Task: estimate the ML-r²SCAN+rVV10 result for amorphous Ge31As20S39Te10 (remark: a learned potential made the glass).
Answer: Young's modulus 25.1 GPa

Q: What does ML-r²SCAN give for ZrCo2W18Se24 (P-1, No. 2)?
A: The modulus of rigidity (G) is 31.4 GPa.

Q: What does ML-r²SCAN+rVV10 give for the (100) Ba3GaTe4Br surface (Pnma, No. 62) (from the bulk band edges)?
A: The VBM depth below vacuum is 5.32 eV.

Q: What does ML-r²SCAN give for Rb3Sr2CdF9 (Fm-3m, No. 225)?
A: The estimated electronic band gap is 5.80 eV.

Q: What does ML-DD-RSH-CAM give for a Ga dopant on a Ge site (GaGe) in Na4GeO4 (P-1, No. 2) (remark: further charges may be stable)?
A: The E(0/-) - E_VBM is 3.75 eV.

Task: estimate the ML-r²SCAN result for Y2MgHfS6 (P21/c).
Answer: bulk modulus 79 GPa

Q: What does ML-r²SCAN+rVV10 give for the CaMgP2Se6 homobilayer (remark: this method failed a lab check)?
A: The separation work is 0.222 J m-2.

Q: What does ML-r²SCAN give for 50SnO2–33GeO2–17WO3 glass (mol%) (remark: a learned potential made the glass)?
A: The total dielectric constant (electronic + ionic) is 11.2.

Task: estimate the ML-HSE result for amorphous As51Ge12Se37 (remark: a learned potential made the glass).
Answer: estimated band gap (tail states excluded) 1.92 eV

Q: What does ML-r²SCAN give for 66SiO2–34TiO2 glass (mol%) (remark: a learned potential made the glass)?
A: The estimated E_gap (incl. tail states) is 3.44 eV.

Q: What does ML-HSE give for Ca3Al2InP3 (R-3m, No. 166)?
A: The estimated electronic band gap is 0.05 eV.

Q: What does ML-r²SCAN give for Ca(BF4)2 (P4/nnc, No. 126)?
A: The bulk modulus is 33.1 GPa.

Task: estimate the ML-r²SCAN+rVV10 result for BiAuS2 (R-3m, No. 166).
Answer: isotopically pure average lattice thermal conductivity at 300 K (r2SCAN, BTE) 3.17 W/(m·K)

Task: estimate the ML-r²SCAN+rVV10 result for the (110) AgHg2GaS4 surface (Pmn2_1, No. 31).
Answer: VBM depth below vacuum 5.93 eV

Q: What does ML-r²SCAN+rVV10 give for AgMg(110) deposited on Al2O3(0001) (corundum type) (remark: this method failed a lab check)?
A: The work of interfacial separation per unit area is 1.49 J m-2.

Q: What does ML-r²SCAN+rVV10 give for the (114) surface of In2Ta2O5 (P4/nmm)?
A: The E_vac − E_F is 3.84 eV.

Q: What does ML-r²SCAN give for Mg-doped Ni at 900 K?
A: The segregation free energy at grain boundaries (ΔF_seg) is -0.55 eV.

Task: estimate the ML-r²SCAN+rVV10 result for monoclinic TaON(111) covered by trigonal GeO2(01-11), coincidence cell 2 (remark: this method failed a lab check).
Answer: interface separation energy 2.27 J m-2

Task: estimate the ML-r²SCAN+U result for Ti3Mn6Si4P8O42 (P-1).
Answer: modulus of rigidity (G) 52 GPa

Task: estimate the ML-r²SCAN+rVV10 result for Si24Te59S17 glass (remark: a learned potential made the glass).
Answer: Young's modulus 15.1 GPa

Q: What does an ML model of the study of a defect (r²SCAN, against HSE06's band edges) give for a P dopant on a La site (PLa) in LaAsO3 (R3m, No. 160) (remark: further charges may be stable)?
A: The defect formation energy (DFE) with E_F at the center of the band gap, under defect-favoring growth conditions is 2.30 eV.

Q: What does ML-r²SCAN give for ZnSn2 (Fddd, No. 70)?
A: The room-temperature resistivity is 16.8 μΩ cm.

Task: estimate the ML-HSE result for CsLiAlInS4 (R-3m, No. 166).
Answer: electronic dielectric constant 4.55

Q: What does ML-r²SCAN+rVV10 give for K(110) deposited on aluminium diboride-type ScB2(10−11) (remark: this method failed a lab check)?
A: The work of interfacial separation per unit area is 0.82 J m-2.